{"formula": "cubic cadmium(II) telluride (CdTe)", "sg": "No. 216", "xc": "ML-r²SCAN+rVV10", "mean linear thermal expansion at 300 K [ppm/K]": 4}
{"formula": "monoclinic LaAg₃P₂S₈", "sg": "No. 15", "xc": "ML-r²SCAN+rVV10", "mean linear thermal expansion at 300 K [ppm/K]": 14}
{"formula": "tetragonal La₃Ce₃LuAl₃As₃O₁₂", "sg": "No. 100", "xc": "ML-DFT-r2SCAN", "mean linear thermal expansion at 300 K [ppm/K]": 9}
{"formula": "cubic In₉Ga₂BSb₁₂", "sg": "No. 215", "xc": "ML-r²SCAN+rVV10", "mean linear thermal expansion at 300 K [ppm/K]": 6}
{"formula": "monoclinic Sr₂₄W₈PN₃₁", "sg": "No. 8", "xc": "ML-r²SCAN, quasi-harmonic to first order", "mean linear thermal expansion at 300 K by r2SCAN [10⁻⁶/K]": 9}
{"formula": "trigonal Ag₂₀Al₃B₆", "sg": "No. 164", "xc": "ML-DFT-r2SCAN", "mean linear thermal expansion at 300 K [ppm/K]": 18}
{"formula": "tetragonal PaRu₂Ga", "sg": "No. 123", "xc": "ML-r²SCAN, quasi-harmonic to first order", "mean linear thermal expansion at 300 K by r2SCAN [10⁻⁶/K]": 10}
{"formula": "cubic CsRb₇Na₄Tl₄F₂₄", "sg": "No. 225", "xc": "ML-r²SCAN, quasi-harmonic to first order", "mean linear thermal expansion at 300 K by r2SCAN [10⁻⁶/K]": 30}
{"formula": "orthorhombic yttrium orthoborate (YBO₃)", "sg": "No. 63", "xc": "ML-DFT-r2SCAN", "mean linear thermal expansion at 300 K [ppm/K]": 7}
{"formula": "rhombohedral SrGaSbTe", "sg": "No. 160", "xc": "ML-r²SCAN+rVV10, quasi-harmonic to first order", "mean linear thermal expansion at 300 K by r2SCAN [10⁻⁶/K]": 10}
{"formula": "orthorhombic SbBrCl₂", "sg": "No. 62", "xc": "ML-r²SCAN+rVV10, quasi-harmonic to first order", "mean linear thermal expansion at 300 K by r2SCAN [10⁻⁶/K]": 35}
{"formula": "orthorhombic gallium orthotantalate (GaTaO₄)", "sg": "No. 43", "xc": "ML-DFT-r2SCAN", "mean linear thermal expansion at 300 K [ppm/K]": 4}